Neither calculated nor measured, every value below is a machine-learned model's estimate of what the named method would find. Some random noise has been added.

System: Sr occupying one Cu site directly beside one Na atom in place of a host Cu atom in Cu2O; functional: ML-estimated HSE06; neutral binding energy (referenced to the two isolated neutral defects, positive if pairing is favoured): about 1.1 eV.
The ML-estimated HSE06 value of the pairwise binding energy for a single Co interstitial immediately neighbouring Zn substituting for Ti in anatase TiO2 (remark: all defects neutral) is 4.2 eV.
The ML-estimated HSE06 binding energy (energy released when two neutral defects form a neutral pair) for Cr on a host lattice site immediately neighbouring the vanadium interstitial in Si is 3.4 eV.
Property: relaxed separation work (lower of the values for leaving the impurity on the film or on the substrate); system: an overlayer of Sb(0001) on CoSi2(110) (fluorite structure) with 2.5e14 F atoms per square centimetre at the buried interface (remark: this method has passed no lab check, and failed one on pairs that react); ML-estimated r2SCAN+rVV10 value: 1.02 J/m2.
What does ML-estimated r2SCAN give for the relaxed separation work (lower of the values for leaving the impurity on the film or on the substrate) of the Ba(110)/rock salt-type TiC(110) interface after the addition of a sheet density of 3.8e14 S atoms per cm² (remark: not checked against measurements)? 1.7 J/m².
This section concerns a pair of adjacent defects in Y2O3 comprising the Sr_Y substitutional defect and the Sc_Y substitutional defect, whose complex binding energy (sum of the two neutral formation energies minus that of the neutral pair) in ML-estimated HSE06 is 0.92 eV.
Property: dopant segregation energy (positive if the dopant prefers the semiconductor interior to every interface site); system: Al at an interstitial site at the buried interface of LaC2-covered Si(001) (remark: an idealized interface); ML-estimated r2SCAN value: -1.7 eV.
For the Ag(001)/PtCoO2(01-12) (delafossite structure) interface after the addition of an amount of O equivalent to 1/2 ML (remark: this method has passed no lab check, and failed one on pairs that react), the ML-estimated r2SCAN+rVV10 work of separation (relaxed separated slabs minus the joined interface, per unit area, with the impurity on its preferred side) is 1.77 J/m².
ML-estimated r2SCAN+rVV10 relaxed work of adhesion for Au(111) on rock salt-type BaO(001) with 9.4 atoms of F per square nanometre trapped beneath the film (remark: this method failed a lab check: a work of adhesion's change between two substrates): 1.2 J/m2.
For an extra Pd atom between lattice sites at the buried interface of Mo-covered SiGe(001) (remark: an idealized interface), the minimum segregation energy (interface minus semiconductor interior, at the most favourable site) expected from ML-estimated r2SCAN is about -2.2 eV.
